{"formula": "Ca3GePbS6", "sg": "R3", "xc": "ML-DFT-HSE06", "electronic permittivity": 5.9}
{"formula": "Rb4PbU3O12", "sg": "Im-3m", "xc": "ML-DFT-r2SCAN", "electronic permittivity by r2SCAN": 4.6}
{"formula": "Cl6CrSrTl", "sg": "P-31c", "xc": "ML-DFT-HSE06", "electronic permittivity": 3.2}
{"formula": "Nd3HoO6", "sg": "R-3", "xc": "ML-DFT-r2SCAN", "electronic permittivity by r2SCAN": 3.9}
{"formula": "Er4La3O12Rh", "sg": "P-1", "xc": "ML-DFT-HSE06", "electronic permittivity": 4.3}
{"formula": "B2H14N2Sr", "sg": "Pnc2", "xc": "ML-DFT-HSE06", "electronic permittivity": 2.4}
{"formula": "HoNpO4", "sg": "I4_1/amd", "xc": "ML-DFT-r2SCAN", "electronic permittivity": 5.8}
{"formula": "Ge2Na6O7", "sg": "P2/c", "xc": "ML-DFT-r2SCAN", "electronic permittivity by r2SCAN": 2.6}
{"formula": "AlO5ScSi", "sg": "Pmma", "xc": "ML-DFT-r2SCAN", "electronic permittivity by r2SCAN": 3.2}
{"formula": "AlB2FeO6", "sg": "R-3", "xc": "ML-DFT-r2SCAN", "electronic permittivity": 4.0}
{"formula": "Ba2CaS6Sr3", "sg": "C2/m", "xc": "ML-r²SCAN and r²SCAN+rVV10", "electronic permittivity": 4.4}
{"formula": "O8Ti3Zn2", "sg": "C2/m", "xc": "ML-DFT-r2SCAN", "electronic permittivity": 5.2}
{"formula": "As4CsSr4Y", "sg": "Pmma", "xc": "ML-DFT-r2SCAN", "electronic permittivity by r2SCAN": 6.3}
{"formula": "BiCoO5Zn", "sg": "P2_1/c", "xc": "ML-DFT-HSE06", "electronic permittivity": 5.0}
{"formula": "Be6N11Si3Y3", "sg": "Pnma", "xc": "ML-r²SCANh", "electronic permittivity": 5.0}
{"formula": "InPSi2", "sg": "Pmn2_1", "xc": "ML-HSE06+D3", "electronic permittivity": 10}
{"formula": "As3Ga2In", "sg": "Cc", "xc": "ML-r²SCANh", "electronic permittivity": 11}
{"formula": "AgMg2GaSe2S2", "sg": "Cm", "xc": "ML-r²SCAN and r²SCAN+rVV10", "electronic permittivity": 5.4}
{"formula": "CdMg3S4", "sg": "I-42m", "xc": "ML-DFT-r2SCAN", "electronic permittivity by r2SCAN": 4.2}
{"formula": "K2NaO3Sc", "sg": "Cmme", "xc": "ML-DFT-r2SCAN", "electronic permittivity by r2SCAN": 2.9}
{"formula": "CaZrWO6", "sg": "P-31c", "xc": "ML-DFT-HSE06", "electronic permittivity": 3.9}
{"formula": "Mg2VSbO6", "sg": "P1", "xc": "ML-r²SCAN+U and HSE06", "electronic permittivity": 3.9}
{"formula": "F6MgMnZn", "sg": "P-31c", "xc": "ML-r²SCAN+U and HSE06", "electronic permittivity": 2.2}
{"formula": "In5S8Tl", "sg": "C2/m", "xc": "ML-DFT-HSE06", "electronic permittivity": 6.7}
{"formula": "BiNbO6Ti", "sg": "P1", "xc": "ML-DFT-HSE06", "electronic permittivity": 5.2}
{"formula": "CoCsF3", "sg": "C2/m", "xc": "ML-DFT-HSE06", "electronic permittivity": 2.4}
{"formula": "Au2O5Pb", "sg": "Pmn2_1", "xc": "ML-DFT-HSE06", "electronic permittivity": 6.2}
{"formula": "NbO6ScTi", "sg": "P4_2nm", "xc": "ML-DFT-HSE06", "electronic permittivity": 5.2}
{"formula": "KMnS3Sc", "sg": "Cmcm", "xc": "ML-DFT-r2SCAN", "electronic permittivity by r2SCAN": 5.2}
{"formula": "Ba2Cu(BrO3)2", "sg": "C2/m", "xc": "ML-DFT-HSE06", "electronic permittivity": 3.5}
{"formula": "CrSn2O4·2H2O", "sg": "C2/c", "xc": "ML-DFT-HSE06", "electronic permittivity": 3.8}
{"formula": "Cl3FeNa", "sg": "Pnma", "xc": "ML-r²SCAN+U and HSE06", "electronic permittivity": 3.1}